Zn3CdS4 [No. 121], nitrogen on the sulfur site, in the growth limit that most favours this defect
functional: ML-r²SCAN+rVV10 with HSE06 band edges
remark: further charges may be stable
defect formation energy at mid-gap: 2.17 eV

SrPb6Cu2S8 [C222], Pb vacancy, in the growth that favours it most
functional: ML-r²SCAN with HSE06 band edges
remark: further charges may be stable
defect formation energy at mid-gap: 0.00 eV

MgCdZn2P4 [No. 4], cadmium vacancy, in the growth limit that most favours this defect
functional: ML-r²SCAN with HSE06 band edges
remark: further charges may be stable
defect formation energy at mid-gap: 1.01 eV

Ag2Al2Se3S [No. 5], hydrogen at an interstitial site
functional: an ML model of the study of a defect (r²SCAN, against HSE06's band edges)
remark: further charges may be stable
defect formation energy at mid-gap under the most favorable growth conditions: 1.67 eV

TiTh7O16 [Immm], interstitial Th, in the growth that favours it most
functional: ML-r²SCAN with HSE06 band edges
remark: further charges may be stable
defect formation energy at mid-gap: 0.60 eV

HfS2 [No. 164], hafnium vacancy, in the growth limit that most favours this defect
functional: ML-r²SCAN+rVV10 with HSE06 band edges
remark: further charges may be stable
defect formation energy at mid-gap: 3.23 eV

HgBeSe2 [No. 33], copper on the beryllium site, in the growth limit that most favours this defect
functional: ML-r²SCAN with HSE06 band edges
remark: further charges may be stable
defect formation energy at mid-gap: 0.29 eV

aktashite (Cu6Hg3As4S12), lithium on the mercury site, in the growth limit that most favours this defect
functional: ML-r²SCAN with HSE06 band edges
remark: further charges may be stable
defect formation energy at mid-gap: -0.30 eV

LaYO2(O2) [Cm], La vacancy, in the growth that favours it most
functional: ML-r²SCAN with HSE06 band edges
remark: further charges may be stable
defect formation energy at mid-gap: 0.56 eV

Bi2TeS2 [R3m], C on Bi's site, in the growth that favours it most
functional: ML-r²SCAN+rVV10 with HSE06 band edges
remark: further charges may be stable
defect formation energy at mid-gap: 2.90 eV

Cd3SiO5 [P4/nmm], Mg on Cd's site, in the growth that favours it most
functional: ML-r²SCAN with HSE06 band edges
remark: further charges may be stable
defect formation energy at mid-gap: 0.34 eV

C4S6 [No. 14], boron on the carbon site
functional: an ML model of the study of a defect (r²SCAN+rVV10, against HSE06's band edges)
remark: further charges may be stable
defect formation energy at mid-gap under the most favorable growth conditions: 0.57 eV

BaRa3Y3ScSe10 [R3m], interstitial Sc, in the growth that favours it most
functional: ML-r²SCAN+rVV10 with HSE06 band edges
remark: further charges may be stable
defect formation energy at mid-gap: -0.22 eV

CaBeSe2 [I-42d], Al on Be's site, in the growth that favours it most
functional: ML-r²SCAN+rVV10 with HSE06 band edges
remark: further charges may be stable
defect formation energy at mid-gap: 0.26 eV

CuZnO2 [No. 26], zinc self-interstitial, in the growth limit that most favours this defect
functional: ML-r²SCAN with HSE06 band edges
remark: further charges may be stable
defect formation energy at mid-gap: 2.53 eV

La2Hf2O7 [No. 12], aluminum on the hafnium site, in the growth limit that most favours this defect
functional: ML-r²SCAN with HSE06 band edges
remark: further charges may be stable
defect formation energy at mid-gap: 0.70 eV

Y3Au3Sb4 [I-43d], Sb vacancy, in the growth that favours it most
functional: ML-r²SCAN with HSE06 band edges
remark: further charges may be stable
defect formation energy at mid-gap: 2.07 eV

NaIrO2 [No. 166], sodium on the iridium site, in the growth limit that most favours this defect
functional: ML-r²SCAN with HSE06 band edges
remark: further charges may be stable
defect formation energy at mid-gap: -0.04 eV

ScP [No. 216], nickel on the scandium site
functional: an ML model of the study of a defect (r²SCAN, against HSE06's band edges)
remark: further charges may be stable
defect formation energy at mid-gap under the most favorable growth conditions: 2.31 eV

Li2Al2B2S7 [No. 2], aluminum vacancy, in the growth limit that most favours this defect
functional: ML-r²SCAN with HSE06 band edges
remark: further charges may be stable
defect formation energy at mid-gap: 1.59 eV

BaCa2O3 [P-3m1], interstitial Li
functional: an ML model of the study of a defect (r²SCAN, against HSE06's band edges)
remark: further charges may be stable
defect formation energy at mid-gap under the most favorable growth conditions: -0.13 eV

RaCdSnS4 [No. 43], cadmium on the tin site, in the growth limit that most favours this defect
functional: ML-r²SCAN+rVV10 with HSE06 band edges
remark: further charges may be stable
defect formation energy at mid-gap: 1.52 eV

Ca3TiZr2N6 [No. 12], niobium on the zirconium site, in the growth limit that most favours this defect
functional: ML-r²SCAN with HSE06 band edges
remark: further charges may be stable
defect formation energy at mid-gap: -0.51 eV

Ca4GaNbO8 [P21/c], Ga vacancy, in the growth that favours it most
functional: ML-r²SCAN with HSE06 band edges
remark: further charges may be stable
defect formation energy at mid-gap: 2.03 eV